Machine-learning estimates, not calculations

film of hexagonal YSi2 (10-10) on orthorhombic Ta5B6 (111)
functional: ML-estimated r2SCAN+rVV10
work per unit area to separate the interface into two free surfaces: 2.92 J/m2

film of hexagonal LaZn5 (0001) on orthorhombic perovskite YScO3 (110)
functional: ML-estimated r2SCAN+rVV10
remark: this method failed a lab check: work of separation
work per unit area to separate the interface into two free surfaces: 1.65 J/m2

film of trigonal Sb2Te (0001) on palmierite-type Ba3P2O8 (0001)
functional: ML-estimated r2SCAN+rVV10
remark: this method failed a lab check: work of separation
work per unit area to separate the interface into two free surfaces: 0.22 J/m2

Hf(0001) on CoSi(110) (FeSi structure)
functional: ML-estimated r2SCAN+rVV10
remark: this method has passed no lab check, and failed one on pairs that react
reversible work per unit area to separate the interface into two free surfaces: 3.91 J/m2

Cmcm VB(010) on P63/mmc Mg(0001)
functional: ML-estimated r2SCAN+rVV10
work per unit area to separate the interface into two free surfaces: 2.83 J/m2

Pm-3m LaCd(111) on Fm-3m Pd(111)
functional: ML-estimated r2SCAN+rVV10
work per unit area to separate the interface into two free surfaces: 3.69 J/m2

film of tetragonal SrNb4O6 (001) on tetragonal Zr3Te (100)
functional: ML-estimated r2SCAN+rVV10
work per unit area to separate the interface into two free surfaces: 1.93 J/m2

film of monoclinic CuAl (001) on α-W (110)
functional: ML-estimated r2SCAN+rVV10
work per unit area to separate the interface into two free surfaces: 4.01 J/m2

film of orthorhombic Rb2ZnCl4 (011) on tetragonal BaTe2 (100)
functional: ML-estimated r2SCAN+rVV10
work per unit area to separate the interface into two free surfaces: 0.43 J/m2

film of hexagonal YGa2 (0001) on orthorhombic V2B3 (010)
functional: ML-estimated r2SCAN+rVV10
work per unit area to separate the interface into two free surfaces: 3.28 J/m2

film of monoclinic NbTe2 (20-1) on trigonal MgBr2 (0001)
functional: ML-estimated r2SCAN+rVV10
remark: this method failed a lab check: work of separation
work per unit area to separate the interface into two free surfaces: 0.24 J/m2

Fm-3m HfB12(100) on I4/mcm Nb5Si3(100)
functional: ML-estimated r2SCAN+rVV10
work per unit area to separate the interface into two free surfaces: 5 J/m2